ML estimates for real and hypothetical materials (not calculations):

When Cr5V12Ti8Ge15 [P31m, trigonal] is calculated with ML-DFT-r2SCAN, the absorptance averaged over the solar spectrum in the opaque limit is 45.5 %. When MgCr3Si8W3Au6 [C2/m, monoclinic] is calculated with ML-DFT-r2SCAN, the interband ε2 at 1.25 eV is 27.2. We ran ML-DFT-r2SCAN on In2Li [Fd-3m, cubic] and found that its interband ε2 at 1.25 eV is 39.1. When tetragonal MgF2(100)/trigonal Pd3P2S8(0001) is calculated with ML-r2SCAN+rVV10 with HSE06 band edges, the conduction-band offset (film minus the substrate) is 3.06 eV. When GaTcLi2H6 [Cm, monoclinic] is calculated with ML-r2SCAN shifted to the HSE06 gap, the direct absorption onset at α = 1 μm⁻¹ is 3.65 eV. We ran ML-DFT-r2SCAN on Y6Mg3Ge9Pd13 [P4_2/mmc, tetragonal] and found that its N(EF) including spin-orbit coupling is 0.424 per eV per atom. We ran ML-r2SCAN+rVV10 on Mn3At3Br2F13 [R-3, rhombohedral] and found that its predicted band gap including spin-orbit coupling is 0.49 eV. We ran ML-DFT-r2SCAN on InAg5Mg4 [P4/mmm, tetragonal] and found that its interband ε2 at 0.75 eV is 29.5.